Estimated by a model fitted to DFT

| crystal | space group | system | functional | remark | transition level above valence band (+1/0) [eV] |
|---|---|---|---|---|---|
| BN | F-43m | Zr on B's site next to interstitial Cl | ML-estimated HSE06 hybrid DFT | shallow levels aren't counted | 3.1 |